These notes report only estimates from a machine-learned model of what the named methods would give, not calculations or measurements. Some random noise has been added.

Q: What is the estimated DFT-HSE06 complex binding energy (sum of the two neutral formation energies minus that of the neutral pair) for a complex of one tantalum atom adsorbed on the sheet and an extra cobalt atom on the monolayer at nearest-neighbour separation in 1L WSe2? A: about 2.17 eV.
This section concerns NiAl (110) on NiSi (111) (MnP structure) with 0.11 ML of fluorine between them (remark: this method has passed no lab check, and failed one on pairs that react), whose work of separation (relaxed separated slabs minus the joined interface, per unit area, with the impurity on its preferred side) in estimated r2SCAN+rVV10 is 2.4 J/m2.
The estimated DFT-r2SCAN data give the interfacial work of separation (both surfaces relaxed, impurity retained by the one that binds it more strongly) for Os (0001) in contact with ZnO (10-10) (wurtzite structure) across an interface containing 9.9 atoms/nm² of fluorine (remark: not checked against measurements) as 0.8 J/m2.
The predicted complex binding energy (positive means attraction) for neutral pair from neutral constituents for the Co–Cr complex (Co_Si–Cr_i) in zinc-blende GeSi (ordered alloy), using estimated DFT-HSE06, is 2.1 eV.
Note on CuAu (101) on SiC (11-20) (4H structure) with a sheet density of 6.5e14 manganese atoms per cm² trapped beneath the film (remark: not checked against measurements): film-substrate work of separation (including relaxation, with the impurity remaining on the surface where it is more stable) with estimated DFT-r2SCAN is 2.38 J/m2.
For the Te–Cl complex (Te(S)–Cl(i)) in zinc-blende ZnS (F-43m, cubic), the binding energy Eb (energy released on pairing) for neutral pair from neutral constituents expected from estimated DFT-HSE06 is 0.6 eV.
Note on C on O's site next to Co on Sr's site in tetragonal SrTiO3 (I4/mcm): binding energy (positive if they attract) (between neutral defects) with estimated DFT-HSE06 is 3.45 eV.
Within estimated DFT-HSE06, the binding energy (positive if they attract) (between neutral defects) for a B_{Hf}-S_{O} pair in ordered Hf0.5Zr0.5O2 (Pc, an ordered alloy) comes to 1.40 eV.
Estimated r2SCAN+rVV10 predicts the relaxed separation energy per unit area for the Ag (001)/VC (001) (rock salt structure) stack with 0.20 ML of chromium between the layers (remark: this method has passed no lab check, and failed one on pairs that react) to be 1.74 J/m2.
Checked the estimated DFT-r2SCAN relaxed separation energy per unit area for a layer of Cu3Au (111) on a substrate of Al-terminated Ti2AlN (0001) (211 MAX structure) with 2.0 boron atoms per square nanometre sandwiched between them (remark: not checked against measurements) and got 2.4 J/m2.
The binding energy E_b (positive = bound) for neutral pair from neutral constituents that estimated DFT-HSE06 assigns to Na on Si's site next to Zr on Si's site in zinc-blende SiGe (F-43m, an ordered alloy) is 2.0 eV.
What does estimated DFT-r2SCAN give for the bulk-to-interface segregation energy of an interface between Zr2Si (relaxed from COD 2310931) and Ge (111) containing a single hydrogen interstitial (remark: an idealized interface)? -1.9 eV.
According to estimated DFT-r2SCAN, the work of separation (relaxed separated slabs minus the joined interface, per unit area, with the impurity on its preferred side) for Al (001) deposited over 5.5 titanium atoms per square nanometre on LaScO3 (100) (orthorhombic perovskite structure) (remark: not checked against measurements) equals about 1.5 J/m2.
For the Ir/Si (111) heterointerface hosting a single titanium interstitial (remark: an idealized interface), the solute segregation energy (energy with the dopant at its preferred interface site less that with it in the semiconductor) at the estimated DFT-r2SCAN level of theory is -1.9 eV.
According to estimated DFT-HSE06, the binding energy (positive if they attract) (between neutral defects) for Mg on W's site next to interstitial Ag in 2H-WS2 (P63/mmc) equals about 1.8 eV.
The estimated DFT-r2SCAN functional places the relaxed work of separation (cost per unit area of detaching the film, with the impurity on the more favourable face) for Ni (001) on PdCoO2 (01-12) (delafossite structure) with fluorine at a dose of 1.4e15 cm^-2 where the two meet (remark: not checked against measurements) at about 0.8 J/m2.
The estimated DFT-r2SCAN number for the work of separation after relaxation of Pb (001) deposited over 3.6 atoms of nitrogen per square nanometre on WO2 (111) (tugarinovite structure) (remark: not checked against measurements) is 0.8 J/m2.
